Estimated by a model fitted to DFT

crystal	space group	case	functional	remark	result
4H-SiC	P63mc	nearest-neighbour configuration of the Si-on-C substitution and Ge occupying one C site	ML-predicted HSE06	shallow levels aren't counted	location of ε(+1/0) above the valence band edge 0.83 eV
wurtzite AlN	P63mc	substitutional Ca on the Al sublattice paired with a Ni_i interstitial	surrogate HSE06	shallow levels aren't counted	position of the +2/+1 level above the VBM 0.15 eV
o-HfO2	Pca21, #29	Zr-for-Hf substitution adjacent to an interstitial vanadium atom	estimated HSE06	shallow levels aren't counted	trap level E_t − E_v (-/2-) 5.36 eV
Hf0.5Zr0.5O2 in hafnia's polar orthorhombic form, with Hf and Zr in alternate (001) planes	-	Mn at an interstitial site adjacent to Ca occupying one Hf site	ML-estimated HSE06	shallow levels aren't counted	(+3/+2) level measured from the valence band maximum 1.03 eV
alpha-Al2O3	R-3c	complex of Mn in place of one Al atom and substitutional Sb on the Al sublattice	ML-HSE06	shallow levels aren't counted	thermodynamic +1/-1 level above the valence band 5.06 eV
wurtzite GaN	P63mc	F on N's site next to interstitial Mn	ML-estimated HSE06	shallow levels aren't counted	+2/+1 thermodynamic level (from VBM) 2.24 eV